Surrogate-model predictions

{"formula": "MgB2(10-10) (P6/mmm) on In(101) (I4/mmm)", "xc": "ML-predicted r2SCAN+rVV10", "work per unit area to separate the interface into two free surfaces [J m-2]": 1.79}
{"formula": "C2/m Ni3Sn4(20-1) on P63/mmc Ti2AlC(0001)", "xc": "ML-predicted r2SCAN+rVV10", "work per unit area to separate the interface into two free surfaces [J m-2]": 3.69}
{"formula": "NbC(100) (Fm-3m) on BaAgP(10-10) (P63/mmc)", "xc": "ML-predicted r2SCAN+rVV10", "remark": "this method failed a lab check: work of separation", "work per unit area to separate the interface into two free surfaces [J m-2]": 0.88}
{"formula": "InGaSb2(001) (P-4m2) [zincblende (100)] on YCuS2(100) (Pnma)", "xc": "ML-predicted r2SCAN+rVV10", "work per unit area to separate the interface into two free surfaces [J m-2]": 0.47}
{"formula": "interface between Pb(001) and Ta2C(01−12)", "xc": "ML-predicted r2SCAN+rVV10", "remark": "this method has passed no lab check, and failed one on pairs that react", "reversible work per unit area to separate the interface into two free surfaces [J m-2]": 2.2}
{"formula": "V3B4(001) (Immm) on CuMnAs(100) (P4/nmm)", "xc": "ML-predicted r2SCAN+rVV10", "work per unit area to separate the interface into two free surfaces [J m-2]": 3.47}
{"formula": "Mo(110) on Ti2N(101) (anti-rutile structure)", "xc": "ML-predicted r2SCAN+rVV10", "remark": "this method has passed no lab check, and failed one on pairs that react", "reversible work per unit area to separate the interface into two free surfaces [J m-2]": 3.79}
{"formula": "Ni3Sn4(001) (C2/m) on TaRu(111) (P4/mmm)", "xc": "ML-predicted r2SCAN+rVV10", "work per unit area to separate the interface into two free surfaces [J m-2]": 3.46}
{"formula": "TiRe(100) (Pm-3m) on Al(100) (Fm-3m)", "xc": "ML-predicted r2SCAN+rVV10", "work per unit area to separate the interface into two free surfaces [J m-2]": 5.21}
{"formula": "Ir(111) on AlPO4(10−12) (berlinite structure)", "xc": "ML-predicted r2SCAN+rVV10", "remark": "this method failed a lab check: a work of adhesion's change between two substrates", "reversible work per unit area to separate the interface into two free surfaces [J m-2]": 0.83}
{"formula": "Cmcm NiB(010) on Pm-3m TiRe(110)", "xc": "ML-predicted r2SCAN+rVV10", "work per unit area to separate the interface into two free surfaces [J m-2]": 5.33}
{"formula": "Im-3m Li(111) on P21/m TiS3(001)", "xc": "ML-predicted r2SCAN+rVV10", "remark": "this method failed a lab check: work of separation", "work per unit area to separate the interface into two free surfaces [J m-2]": 1.9}